Machine-learning estimates for materials that may not exist (not calculations).

According to ML-r2SCAN with HSE06's shift, amorphous Si77B16Hf7 oxide (remark: a learned potential made the glass; this method failed a lab check) has a predicted band gap energy by the Tauc method of 6.9 eV.